Machine-learning estimates, not calculations

With estimated r²SCAN+rVV10, we obtain for MoN(11-20) on Ga(001) a W_sep of 2.31 J m⁻².
With estimated r²SCAN+rVV10, we obtain for TaAs2(20-1) on YB4(001) a W_sep of 2.41 J m⁻².
Calculations on A15 W(100) on Nb3Si(100) with estimated r²SCAN+rVV10 yield a W_sep of 5.82 J m⁻².
Calculations on Pm-3m SrTl(110) on C2/m AlNbO4(001) with estimated r²SCAN+rVV10 (remark: this method failed a lab check: work of separation) yield a W_sep of 0.76 J m⁻².
Calculations on Al(111) on Zr3AlN(001) with estimated r²SCAN+rVV10 yield a W_sep of 2.55 J m⁻².
With estimated r²SCAN+rVV10, we obtain for Hf5Al3N(10-10) on Fe3Al(100) a W_sep of 3.69 J m⁻².
With estimated r²SCAN+rVV10, we obtain for Pt(001) on GeO2(0001) (quartz structure) (remark: this method failed a lab check: a work of adhesion's change between two substrates) a W_sep of 0.44 J m⁻².
With estimated r²SCAN+rVV10, we obtain for P4/mmm K2PdCl4(001) on Fm-3m PbSe(100) a W_sep of 0.21 J m⁻².
With estimated r²SCAN+rVV10, we obtain for Li(111) on Pd3Sn(111) a W_sep of 2.15 J m⁻².
With estimated r²SCAN+rVV10, we obtain for K(110) on V2O5(001) (shcherbinaite structure) (remark: this method failed a lab check: a work of adhesion's change between two substrates) a W_sep of 1.8 J m⁻².
With estimated r²SCAN+rVV10, we obtain for Bi2TeO6(110) on ZnCN2(100) a W_sep of 1.14 J m⁻².
With estimated r²SCAN+rVV10, we obtain for MnPt(110) on CaF2(110) (remark: this method failed a lab check: work of separation) a W_sep of 0.93 J m⁻².